Values estimated by a neural network for real and hypothetical materials (not calculations).

We ran ML-r2SCAN on a-Al2O3 with a crystalline V3Mo overlayer, with 4.5 interfacial O atoms per nm² (remark: a learned potential made the glass; this method failed a lab check) and found that its effective workfunction Φ_eff is 4.11 eV.
When crystalline Ir3TiN4 on amorphous Al2O3 is calculated with ML-r2SCAN (remark: a learned potential made the glass; this method failed a lab check), the effective workfunction Φ_eff is 4.89 eV.
We ran ML-r2SCAN on FeRe on amorphous HfO2 (remark: a learned potential made the glass; this method failed a lab check) and found that its effective workfunction Φ_eff is 4.21 eV.
When a-ZrO2 with a Zr3Cr overlayer, with 7 interfacial O atoms per nm² is calculated with ML-r2SCAN (remark: a learned potential made the glass; this method failed a lab check), the effective workfunction Φ_eff is 3.60 eV.
We ran ML-r2SCAN on a-HfO2 with a Mo3Sr overlayer (remark: a learned potential made the glass; this method failed a lab check) and found that its effective workfunction Φ_eff is 3.26 eV.
When a-ZrO2 with a crystalline W3Lu overlayer, with 2 interfacial O atoms per nm² is calculated with ML-r2SCAN (remark: a learned potential made the glass; this method failed a lab check), the effective workfunction Φ_eff is 3.71 eV.
When a-ZrO2 with a Ni3Mo overlayer, with 7 interfacial O atoms per nm² is calculated with ML-r2SCAN (remark: a learned potential made the glass; this method failed a lab check), the effective workfunction Φ_eff is 4.97 eV.
We ran ML-r2SCAN on a-ZrO2 with a Tl3W overlayer, with 7 interfacial O atoms per nm² (remark: a learned potential made the glass; this method failed a lab check) and found that its effective workfunction Φ_eff is 4.67 eV.
When a-HfO2 with a largely disordered HfAu overlayer, with 7 interfacial O atoms per nm² is calculated with ML-r2SCAN (remark: a learned potential made the glass; this method failed a lab check), the effective workfunction Φ_eff is 3.82 eV.
We ran ML-r2SCAN on a-Al2O3 with a crystalline V3MoN4 overlayer, with 4.5 interfacial O atoms per nm² (remark: a learned potential made the glass; this method failed a lab check) and found that its effective workfunction Φ_eff is 5.59 eV.
When a-HfO2 with a largely disordered Sc3V overlayer is calculated with ML-r2SCAN (remark: a learned potential made the glass; this method failed a lab check), the effective workfunction Φ_eff is 3.43 eV.
We ran ML-r2SCAN on a-HfSiO4 with an YMg overlayer (remark: a learned potential made the glass; this method failed a lab check) and found that its effective workfunction Φ_eff is 3.68 eV.